| formula | space group | system | theory | remark | result |
|---|---|---|---|---|---|
| trigonal Mo$_{4}$In$_{6}$S$_{6}$O$_{9}$ | P-3m1 | $\mathrm{F_{S}}$ | ML-HSE | further charges may be stable | ε(+/0) − E$_{v}$ 1.29 eV |
| V(110) deposited on LiCl(110) | - | - | ML-r2SCAN+rVV10 with HSE06 band edges | - | n-SBH 2.52 eV |